ML-r²SCAN gives monoclinic Cs2C7O15 [C2/m] a shear modulus of 6.6 GPa. ML-r²SCAN gives a-GeSb (atomic ratio Ge:Sb = 53:47) (remark: a learned potential made the glass) a static dielectric constant of 30.1. an ML model of a dielectric-dependent hybrid+SOC gives the LaInO3/SrZrO3 heterojunction grown on BiYO3(001) (remark: this method failed a lab check) a hole barrier from the first layer into the second of 0.61 eV. ML-r2SCAN with HSE06 band edges gives LaC2/Si(111), with segregated In (remark: this method failed a lab check) an electron barrier of 0.46 eV. ML-r²SCAN predicts that hexagonal Nb2BAs [P63/mmc] has a bulk modulus of 201 GPa. ML-HSE06 predicts that the (100) facet of perovskite SmRhO3 (from the bulk band edges) (remark: 4f levels left out) has an ionization energy of 5.67 eV. ML-r²SCAN gives RhO2 on ZnO(10-10) an interface energy of 1.48 J/m². ML-r²SCAN gives amorphous FeCoB alloy (atomic ratio Fe:Co:B = 61:12:27) (remark: a learned potential made the glass) a density of 7.37 g/cm³.